Machine-learning estimates, not calculations

At the estimated HSE06 level, an extra N atom between lattice sites in the first coordination shell of a vacant O site in alpha-quartz SiO2 in P3221 (remark: shallow levels aren't counted) shows a transition level above valence band (0/-1) of 5.5 eV.

At the estimated HSE06 level, the Sr_Si substitutional defect next to the S-on-C substitution in 3C-SiC in F-43m shows an energy lowering upon pairing, S_C(+2) + Sr_Si(0) → S_C–Sr_Si(+2) of 0.89 eV.

According to surrogate HSE06, one Sb atom in place of a host Ti atom directly beside an interstitial Ni atom in anatase TiO2 has an equilibrium binding energy at the conduction band's bottom of 0.06 eV.

According to surrogate HSE06, the Si_Ga-Li_i pair in zinc-blende GaAs (remark: shallow levels aren't counted) has a distance of the +2/0 level below the conduction band of 0.13 eV.